Predictions of a model fitted to DFT for possibly hypothetical materials.

We ran ML-r2SCAN+rVV10 with HSE06 band edges on orthorhombic LaInO3 (100) deposited on tetragonal Bi2OS2 (001), fit 2 and found that its VBO (LaInO3 − Bi2OS2) is -1.83 eV.
When rock-salt MgO (100) deposited on tetragonal CuInS2 (110) is calculated with ML-r2SCAN+rVV10 with HSE06 band edges, the VBO (MgO − CuInS2) is -1.59 eV.
When rhombohedral CdCN2 (01-12) deposited on scheelite CaWO4 (001) is calculated with ML-r2SCAN+rVV10 with HSE06 band edges, the VBO (CdCN2 − CaWO4) is 2.72 eV.
We ran ML-r2SCAN+rVV10 with HSE06 band edges on P-3m1 BaMg2As2(10-11) on R-3m CdCl2(0001) and found that its VBO (BaMg2As2 − CdCl2) is 4.70 eV.
We ran ML-r2SCAN+rVV10 with HSE06 band edges on monoclinic In2Ge2O7 (110) deposited on trigonal SnSe2 (0001) and found that its VBO (In2Ge2O7 − SnSe2) is -1.91 eV.
We ran ML-r2SCAN+rVV10 with HSE06 band edges on rock-salt CdO (100) deposited on α-Bi2Ti4O11 (100) and found that its VBO (CdO − Bi2Ti4O11) is 0.56 eV.
When zircon-type HfSiO4 (101) deposited on orthorhombic Na2PtO2 (001), fit 2 is calculated with ML-r2SCAN+rVV10 with HSE06 band edges, the VBO (HfSiO4 − Na2PtO2) is -2.17 eV.
When I41/a CaMoO4(101) on Fm-3m PbS(110) is calculated with ML-r2SCAN+rVV10 with HSE06 band edges, the VBO (CaMoO4 − PbS) is -3.39 eV.
We ran ML-r2SCAN+rVV10 with HSE06 band edges on hexagonal PrBr3 (10-10) deposited on cubic Sc2O3 (100) (remark: 4f levels left out) and found that its VBO (PrBr3 − Sc2O3) is 0.76 eV.
We ran ML-r2SCAN+rVV10 with HSE06 band edges on cubic CsHgF3 (100) deposited on cubic RuGe (100) and found that its VBO (CsHgF3 − RuGe) is -1.77 eV.
When Pbcn CaB2O4(101) on P42/mnm TiO2(110) is calculated with ML-r2SCAN+rVV10 with HSE06 band edges, the VBO (CaB2O4 − TiO2) is -0.60 eV.
When rhombohedral KErS2 (10-14) deposited on X1-La2SiO5 (100) is calculated with ML-r2SCAN+rVV10 with HSE06 band edges (remark: 4f levels left out), the VBO (KErS2 − La2SiO5) is 1.78 eV.
When perovskite GdGaO3 (001) deposited on orthorhombic Rb2S5 (001) is calculated with ML-r2SCAN+rVV10 with HSE06 band edges (remark: 4f levels left out), the VBO (GdGaO3 − Rb2S5) is -1.40 eV.
When Cmce Ba2PdF6(100) on Pbca PdSe2(001) is calculated with ML-r2SCAN+rVV10 with HSE06 band edges, the VBO (Ba2PdF6 − PdSe2) is -2.42 eV.
When cubic Li3Sb (110) deposited on hexagonal WS2 (0001) is calculated with ML-r2SCAN+rVV10 with HSE06 band edges, the VBO (Li3Sb − WS2) is 1.14 eV.
When cubic SiC2N4 (110) deposited on rhombohedral MgCN2 (01-12) is calculated with ML-r2SCAN+rVV10 with HSE06 band edges, the VBO (SiC2N4 − MgCN2) is -0.69 eV.
We ran ML-r2SCAN+rVV10 with HSE06 band edges on hexagonal MoS2 (0001) deposited on cubic Si (100), fit 4 and found that its VBO (MoS2 − Si) is -0.16 eV.
We ran ML-r2SCAN+rVV10 with HSE06 band edges on cubic Cs2GeF6 (111) deposited on orthorhombic Bi2SiO5 (100) and found that its VBO (Cs2GeF6 − Bi2SiO5) is -2.76 eV.
When SnSe (010) [Cmcm] deposited on rock-salt MgO (100) is calculated with ML-r2SCAN+rVV10 with HSE06 band edges, the VBO (SnSe − MgO) is 2.08 eV.
When cubic CuCl (110) deposited on cubic TiNiSn (110) is calculated with ML-r2SCAN+rVV10 with HSE06 band edges, the VBO (CuCl − TiNiSn) is -0.80 eV.
When trigonal CaCd2As2 (0001) deposited on trigonal Pr2O3 (0001) is calculated with ML-r2SCAN+rVV10 with HSE06 band edges (remark: 4f levels left out), the VBO (CaCd2As2 − Pr2O3) is 2.86 eV.
We ran ML-r2SCAN+rVV10 with HSE06 band edges on trigonal CaMg2Sb2 (0001) deposited on hexagonal WSe2 (0001) and found that its VBO (CaMg2Sb2 − WSe2) is 1.24 eV.
When spinel ZnRh2O4 (110) deposited on tetragonal Ba2ZnN2 (001) is calculated with ML-r2SCAN+rVV10 with HSE06 band edges, the VBO (ZnRh2O4 − Ba2ZnN2) is -1.28 eV.
We ran ML-r2SCAN+rVV10 with HSE06 band edges on perovskite SrBiO3 (010) deposited on C-type Dy2O3 (110) (remark: 4f levels left out) and found that its VBO (SrBiO3 − Dy2O3) is 1.39 eV.